At the ML-DFT-r2SCAN level, monoclinic Cu2ZnSiTe2S2 in C2, monoclinic (for T = 300 K) shows a phonon thermal diffusivity of 3.29 mm²/s.
According to ML-DFT-r2SCAN, tetragonal Sn2GaB2 in I4/mmm, tetragonal has an elastic stiffness constant C66 of 56.4 GPa.